LaTiNiSn2 (space group Cmcm) by ML-DFT-r2SCAN → interband ε_2 at 5 eV 9.4
Ni5Sn6 (space group P-3) by ML-DFT-r2SCAN → absorption cross section per particle volume (C_abs/V) for a small sphere immersed in water, 400 to 700 nm 14.4 μm²/μm³
Ag3In3RaSi8 (space group No. 12) by ML-r2SCAN+rVV10 → interband ε_2 at 2 eV 23.0
Ca-Rh-In compound CaRhIn4 (space group No. 51) by ML-DFT-r2SCAN → E_coh per atom 3.39 eV per atom